Estimated by a model fitted to DFT

Task: estimate the ML-r2SCAN+rVV10 result for Fm-3m K2O(111) on F-43m AlSb(111)B.
Answer: work of separation W_sep 1.31 J/m2

Task: estimate the ML-r2SCAN+rVV10 result for orthorhombic Pt2Ge3 (100) deposited on cubic LaPb3 (111).
Answer: work of separation W_sep 2.19 J/m2

Q: What does ML-r2SCAN+rVV10 give for α-MoGe2 (101) deposited on wurtz-stannite Cu2HgSiSe4 (110) (remark: this method failed a lab check: work of separation)?
A: The work of separation W_sep is 1.33 J/m2.

Q: What does ML-r2SCAN+rVV10 give for I4/mcm TiSb2(112) on Pmmn RuB2(001)?
A: The work of separation W_sep is 2.96 J/m2.